Estimated by a model fitted to DFT

Compound & Symmetry & Case & Theory & Remark & Result \\
\hline
monoclinic ZrO$_2$ & - & (Fe$_{Zr}$ + Ge$_{Zr}$) complex & estimated HSE & - & binding energy of the complex (Fe$_{Zr}^{•}$ + Ge$_{Zr}^{×}$ ⇌ (Fe$_{Zr}$–Ge$_{Zr}$)$^{•}$, > 0 is attractive) 0.23 eV \\
corundum (Al$_2$O$_3$) & - & (V$_{Al}$ + V$_{Al}$) complex & ML-HSE & shallow levels aren't counted & (-/0) charge transition level above the VBM 1.6 eV \\
rock-salt MgO & - & (Al$_{Mg}$ + Re$_{Mg}$) complex & ML-predicted HSE & - & binding energy of the complex (Al$_{Mg}^{•}$ + Re$_{Mg}$′ + e⁻ ⇌ (Al$_{Mg}$–Re$_{Mg}$)′, > 0 is attractive) 0.79 eV \\
wurtzite AlN & P63mc & As on N's site next to interstitial H & ML-HSE & - & binding energy of the complex (As$_{N}^{×}$ + H$_{i}^{•}$ ⇌ (As$_{N}$–H$_{i}$)$^{•}$, > 0 is attractive) 0.55 eV \\
anatase TiO$_2$ & - & Sn$_{i}$ diffusion, q = 0 & estimated r²SCAN & - & migration barrier 1.02 eV \\
c-Si & - & (Ga$_{Si}$ + Ni$_{Si}$) complex & estimated HSE & - & binding energy of the complex (E$_F$ at midgap, > 0 is attractive) 0.52 eV \\
ZrSiO4 & I41/amd & Pd migration by the interstitial mechanism, zircon-type, charge +2 & ML-predicted r²SCAN & - & migration barrier 0.84 eV \\
Cu2O & Pn-3m & Nb on Cu's site next to Y on Cu's site & estimated HSE & shallow levels aren't counted & (+/2+) charge transition level above the VBM 1.18 eV \\
beta-Ga2O3 & C2/m & Mo on Ga's site next to Mo on Ga's site & ML-estimated HSE & - & binding energy of the complex (neutral pair from neutral constituents, > 0 is attractive) 0.19 eV \\
HfO$_2$ & Pca2$_1$, No. 29 & (Fe$_{Hf}$ + O$_{i}$) complex & ML-predicted HSE & shallow levels aren't counted & (0/2+) charge transition level above the VBM 0.99 eV \\
cubic Sc$_2$O$_3$ & Ia$\bar{3}$, No. 206 & (Be$_{i}$ + Li$_{i}$) complex & surrogate HSE & - & binding energy of the complex (E$_F$ at the CBM, > 0 is attractive) 0.73 eV \\
rutile GeO$_2$ & P4$_2$/mnm, No. 136 & (Sb$_{Ge}$ + Ta$_{Ge}$) complex & estimated HSE & - & binding energy of the complex (Sb$_{Ge}^{•}$ + Ta$_{Ge}^{•}$ ⇌ (Sb$_{Ge}$–Ta$_{Ge}$)$^{••}$, > 0 is attractive) -0.31 eV \\